Task: estimate the ML-r²SCANh result for AuCu8B8C31N32 (Cm, No. 8).
Answer: ΔEf 0.25 eV per atom

Task: estimate the ML-r2SCAN meta-GGA result for Hf5C4N (Immm, No. 71).
Answer: ΔEf -1.32 eV per atom